Task: estimate the ML-r²SCAN+rVV10 shifted to the HSE06 gap result for P36H26O4 [P-1].
Answer: RI (long-wavelength limit) 2.21